{"compound": "hexagonal Ga1 I3 O9", "space_group": "P6_3, hexagonal", "system": "N substitutional on O", "method": "ML-r2SCAN with HSE06 band edges", "remark": "further charges may be stable", "transition level above valence band (0/-1) [eV]": 2.14}
{"compound": "monoclinic F2 Ge1 I2", "space_group": "C2/c, monoclinic", "system": "antisite Ge on the I sublattice", "method": "ML-r2SCAN with HSE06 band edges", "remark": "further charges may be stable", "transition level above valence band (0/-1) [eV]": 2.15}
{"compound": "BaLa2O4", "space_group": "Fd-3m", "system": "Mg on La's site", "method": "ML-r2SCAN with HSE06 band edges", "remark": "further charges may be stable", "transition level above valence band (0/-1) [eV]": 1.09}
{"compound": "tetragonal As2 Be1 Si1", "space_group": "I-42d, tetragonal", "system": "Ga substitutional on Si", "method": "ML-HSE06", "remark": "further charges may be stable", "transition level above valence band (0/-1) [eV]": 0.05}
{"compound": "Ag2MgSnS4", "space_group": "I-4", "system": "N on S's site", "method": "ML-DD-RSH-CAM", "remark": "further charges may be stable", "transition level above valence band (0/-1) [eV]": 1.26}
{"compound": "monoclinic Ag2 Be2 S5 Sn1", "space_group": "C2, monoclinic", "system": "Sn-site vacancy", "method": "ML-HSE06", "remark": "further charges may be stable", "transition level above valence band (0/-1) [eV]": 1.20}
{"compound": "tetragonal Be1 Mn1 Se2", "space_group": "I-42d, tetragonal", "system": "Li substitutional on Mn", "method": "ML-r2SCAN with HSE06 band edges", "remark": "further charges may be stable", "transition level above valence band (0/-1) [eV]": 0.57}
{"compound": "cubic Ca6 O8 Th1", "space_group": "Fm-3m, cubic", "system": "native O interstitial", "method": "ML-HSE06", "remark": "further charges may be stable", "transition level above valence band (0/-1) [eV]": 2.98}
{"compound": "trigonal Ba1 Cu2 S4 Sn1", "space_group": "P3_121, trigonal", "system": "Dy substitutional on Sn", "method": "ML-HSE06", "remark": "further charges may be stable; 4f levels left out", "transition level above valence band (0/-1) [eV]": 0.14}
{"compound": "Li2BiS3", "space_group": "P-1", "system": "Zn on Bi's site", "method": "ML-HSE06", "remark": "further charges may be stable", "transition level above valence band (0/-1) [eV]": 0.60}
{"compound": "tetragonal B1 La1 O12 S3", "space_group": "P4/nmm, tetragonal", "system": "Ca substitutional on La", "method": "ML-DD-RSH-CAM", "remark": "further charges may be stable", "transition level above valence band (0/-1) [eV]": 2.47}
{"compound": "monoclinic Bi2 Mo2 O10 S1", "space_group": "C2/c, monoclinic", "system": "Cl substitutional on O", "method": "ML-HSE06", "remark": "further charges may be stable", "transition level above valence band (0/-1) [eV]": 3.13}
{"compound": "rhombohedral In2 Mg1 S2 Se2", "space_group": "R-3m, rhombohedral", "system": "Se-site vacancy", "method": "ML-HSE06", "remark": "further charges may be stable", "transition level above valence band (0/-1) [eV]": 1.98}
{"compound": "rhombohedral ordered Mg0.5Cd0.5O", "space_group": "R3m, rhombohedral", "system": "antisite Cd on the O sublattice", "method": "ML-HSE06", "remark": "further charges may be stable", "transition level above valence band (0/-1) [eV]": 2.84}
{"compound": "monoclinic Ca3 O12 Pb1 Sn4", "space_group": "Pm, monoclinic", "system": "Li substitutional on Ca", "method": "ML-DD-RSH-CAM", "remark": "further charges may be stable", "transition level above valence band (0/-1) [eV]": 1.22}
{"compound": "cubic Ba2 Nb1 O6 Sc1", "space_group": "Fm-3m, cubic", "system": "O-site vacancy", "method": "ML-HSE06", "remark": "further charges may be stable", "transition level above valence band (0/-1) [eV]": 4.13}
{"compound": "cubic Rh1 Sb1 Se1", "space_group": "P2_13, cubic", "system": "As substitutional on Se", "method": "ML-HSE06", "remark": "further charges may be stable", "transition level above valence band (0/-1) [eV]": 0.00}
{"compound": "orthorhombic Al1 N1 Ni2 O2", "space_group": "Cmc2_1, orthorhombic", "system": "Ni-site vacancy", "method": "ML-HSE06", "remark": "further charges may be stable", "transition level above valence band (0/-1) [eV]": 1.29}
{"compound": "orthorhombic Ca12 Co2 N12 Si1", "space_group": "Fmmm, orthorhombic", "system": "antisite N on the Co sublattice", "method": "ML-HSE06", "remark": "further charges may be stable", "transition level above valence band (0/-1) [eV]": 1.37}
{"compound": "tetragonal Cd1 Mo1 O6 Te1", "space_group": "P-42_1m, tetragonal", "system": "N substitutional on O", "method": "ML-r2SCAN+rVV10 with HSE06 band edges", "remark": "further charges may be stable", "transition level above valence band (0/-1) [eV]": 1.40}
{"compound": "monoclinic F5 Hf2 O6 Sc1 W1", "space_group": "P2/c, monoclinic", "system": "antisite F on the W sublattice", "method": "ML-r2SCAN with HSE06 band edges", "remark": "further charges may be stable", "transition level above valence band (0/-1) [eV]": 2.11}
{"compound": "TiFeRuSi", "space_group": "F-43m", "system": "Zn on Si's site", "method": "ML-HSE06", "remark": "further charges may be stable", "transition level above valence band (0/-1) [eV]": 0.03}
{"compound": "tetragonal Ag2 In2 Mg4 S10 Si1", "space_group": "I-42m, tetragonal", "system": "S-site vacancy", "method": "ML-HSE06", "remark": "further charges may be stable", "transition level above valence band (0/-1) [eV]": 2.70}
{"compound": "Be2Si2AsP3", "space_group": "C2", "system": "O on As's site", "method": "ML-HSE06", "remark": "further charges may be stable", "transition level above valence band (0/-1) [eV]": 1.50}
{"compound": "BaSnSi3O9", "space_group": "P-6c2", "system": "N on O's site", "method": "ML-r2SCAN with HSE06 band edges", "remark": "further charges may be stable", "transition level above valence band (0/-1) [eV]": 2.70}
{"compound": "orthorhombic Ge1 O2", "space_group": "Pbcn, orthorhombic", "system": "Ga substitutional on Ge", "method": "ML-r2SCAN with HSE06 band edges", "remark": "further charges may be stable", "transition level above valence band (0/-1) [eV]": 1.14}
{"compound": "Mg2OSe", "space_group": "Cm", "system": "Li on Mg's site", "method": "ML-HSE06", "remark": "further charges may be stable", "transition level above valence band (0/-1) [eV]": 0.77}
{"compound": "cubic ordered GaSb0.75P0.25", "space_group": "P-43m, cubic", "system": "native P interstitial", "method": "ML-r2SCAN with HSE06 band edges", "remark": "further charges may be stable", "transition level above valence band (0/-1) [eV]": 0.28}
{"compound": "rhombohedral Sb2 Te3", "space_group": "R-3m, rhombohedral", "system": "Sn substitutional on Sb", "method": "ML-r2SCAN+rVV10 with HSE06 band edges", "remark": "further charges may be stable", "transition level above valence band (0/-1) [eV]": 0.00}
{"compound": "monoclinic Bi1 Sb7 Te12", "space_group": "C2/m, monoclinic", "system": "N substitutional on Sb", "method": "ML-HSE06", "remark": "further charges may be stable", "transition level above valence band (0/-1) [eV]": 0.10}
{"compound": "triclinic CuC3N7H4", "space_group": "P-1, triclinic", "system": "N-site vacancy", "method": "ML-r2SCAN with HSE06 band edges", "remark": "further charges may be stable", "transition level above valence band (0/-1) [eV]": 2.62}
{"compound": "monoclinic O3 Zr1", "space_group": "P2_1/c, monoclinic", "system": "C substitutional on O", "method": "ML-r2SCAN+rVV10 with HSE06 band edges", "remark": "further charges may be stable", "transition level above valence band (0/-1) [eV]": 3.37}